# Surrogate-model predictions for possibly hypothetical materials (not simulated directly)

[ML-r2SCAN] Rb2InNpO6 (Fm-3m, cubic), temperature: 300: mean κ_lat at 300 K with no phonon–isotope scattering (r2SCAN phonon BTE) = 5.9 W/(m·K)
[ML-r2SCAN] ScTaO4 (scandium tantalate) (I41/a, tetragonal) (remark: without LO-TO splitting): highest optical phonon frequency at Γ = 801 cm-1
[ML-r2SCAN] La6Be7Br3 (Pmmn, orthorhombic), (101) slab: work function φ = 2.70 eV
[ML-HSE06 + spin-orbit coupling] In0.0625Al0.0625Ga0.875P/InP on AlAs0.25P0.75(001) (remark: this method failed a lab check): valence band lineup (In0.0625Al0.0625Ga0.875P measured from InP) = -0.28 eV
[ML-r2SCAN+rVV10] K2Ce2SnSe6 (C2/m, monoclinic), Se–Sn exchange defect, charge: 0: total energy change on exchanging the positions of two nearby atoms = 2.47 eV
[ML-r2SCAN] melt-quenched amorphous H57Hf23Al13C7 (ρ = 2.007 g/cm³) (remark: a learned potential made the glass): static relative permittivity = 14.3
[ML-r2SCAN with HSE06's shift] amorphous Se59B24Al17 oxide (remark: a learned potential made the glass; this method failed a lab check): estimated optical band gap E_g from the Tauc plot = 4.79 eV
[ML-HSE06] ordered CdTe0.25Se0.75 (P-43m, cubic), In at the Cd position (remark: further charges may be stable): (0/1+) charge transition level above the VBM = 1.40 eV
[ML-r2SCAN+rVV10] RbSiTaSe5 (P32, trigonal), (10-10) slab: VBM depth below vacuum = 5.17 eV
[ML-r2SCAN+rVV10 with HSE06 band edges] MoSe2(0001) (P63/mmc)/SnO2(100) (P42/mnm) interface: valence band lineup (MoSe2 measured from SnO2) = 3.12 eV
[ML-r2SCAN+rVV10] AgGaGe2Se6 (Cc), (010) surface: specific surface energy = 0.44 J m-2
[ML-r2SCAN] Ra2AcAl4BiO12 (C2/m, monoclinic) (remark: without LO-TO splitting): highest optical phonon frequency at Γ = 818 cm-1